Compound  Symmetry  Theory  Estimated VBM–CBM gap [eV]
Ba$_2$F$_5$  C2/m, No. 12  ML-HSEsol  3.49